Machine-learning estimates, not calculations

4H-SiC (space group P63mc), nearest-neighbor pair of interstitial chlorine and substitutional aluminum on the silicon sublattice
functional: ML-HSE06
fixed-charge binding energy for Al_Si(-1) + Cl_i(+1) → Al_Si–Cl_i(0): 0.98 eV

HfSiO4 (space group I41/amd), La-on-Hf substitution in the first coordination shell of one Mn atom in place of a host Si atom
functional: surrogate HSE06
stabilization energy of the pair in La_Hf(-1) + Mn_Si(-1) → La_Hf–Mn_Si(-2): -0.07 eV

wurtzite GaN, 1NN complex of Te on the N sublattice with a single O atom replacing N
functional: surrogate HSE06
complex binding energy for total charge +2: -0.26 eV

HfO2 (space group Pca21), single Br atom replacing O in the first coordination shell of substitutional W on the Hf site
functional: ML-HSE06
fixed-charge binding energy for Br_O(+1) + W_Hf(-1) → Br_O–W_Hf(0): 0.85 eV

Al2O3 (space group C2/m), vacancy-mediated I diffusion, θ-phase, on O's site, paired with a vacancy of O, charge +1
functional: ML-HSE06
long-range migration barrier: 4.39 eV

diamond cubic Si (space group Fd-3m), complex of Sb on the Si site and Zn replacing a Si atom
functional: estimated HSE06
remark: shallow levels aren't counted
(0/-1) level measured from the valence band maximum: 0.29 eV

alpha-quartz SiO2 (space group P3221), first-neighbour pair formed by an extra Cu atom between lattice sites and one C atom in an interstitial position
functional: ML-predicted HSE06
remark: shallow levels aren't counted
0/-1 thermodynamic level below the CBM: 2.89 eV

wurtzite AlN, Re_Al-Li_i complex
functional: surrogate HSE06
fixed-charge binding energy (q = +2): -0.37 eV

Hf0.5Zr0.5O2 in hafnia's polar orthorhombic form, with Hf and Zr in alternate (001) planes, P_O-Zn_Hf complex
functional: ML-predicted HSE06
fixed-charge binding energy (q = -3): 0.33 eV